A fitted model's guesses for materials that may not exist (not first-principles results)

With ML-r2SCAN, we obtain for Ti₇Fe₇In₂ [No. 119] a free-carrier plasma frequency of 2.6 eV.

With ML-r2SCAN+rVV10, we obtain for C₁₈H₁₂CuSb₁₂ [No. 2] a free-carrier plasma frequency of 1.6 eV.

With ML-r2SCAN+rVV10, we obtain for Ta₂PdS₇ [No. 12] a free-carrier plasma frequency of 0.7 eV.

With ML-r2SCAN, from the Fermi surface, we obtain for TaCr₃NiP [No. 125] a direction-averaged plasma frequency of 2.1 eV.

With ML-r2SCAN+rVV10, we obtain for La5Ga2Bi2 [Cmce] a free-carrier plasma frequency of 1.2 eV.

With ML-r2SCAN, we obtain for Sr₈NaIn₂ [No. 12] a free-carrier plasma frequency of 1.6 eV.

Calculations on MnV2Si3Hg8Pd6 [R-3m] with ML-r2SCAN yield a free-carrier plasma frequency of 3.6 eV.

Calculations on LuCoRuGe [No. 216] with ML-r2SCAN yield a free-carrier plasma frequency of 1.7 eV.